BiOBr monolayer/Tl(0001)
functional: ML-r2SCAN+rVV10
unrelaxed work of separation: 0.34 J/m²

NiGe on AlGaN2(0001)
functional: ML-r2SCAN meta-GGA
interface energy: 1.70 J/m²

melt-quenched amorphous ZrNi (atomic ratio Zr:Ni = 85:15)
functional: ML-r2SCAN meta-GGA
remark: a learned potential made the glass; the modulus is about 15% above a fully relaxed glass's
Young's modulus: 66 GPa

MgNb6O16 in Cm
functional: ML-HSE06 hybrid DFT
predicted band gap: 3.67 eV

monolayer ZrSe2 on TiS2
functional: ML-r2SCAN+rVV10
unrelaxed work of separation: 0.24 J/m²

GaAs(100) covered by CdCN2(01-12)
functional: ML-r2SCAN+rVV10 with HSE06 band edges
valence offset (film less substrate): -1.51 eV

NiSc4O8 in Cmmm
functional: ML-HSE06 hybrid DFT
electronic permittivity: 4.89

bilayer CaPS3
functional: ML-r2SCAN+rVV10
remark: this method failed a lab check
work of separation: 0.203 J/m²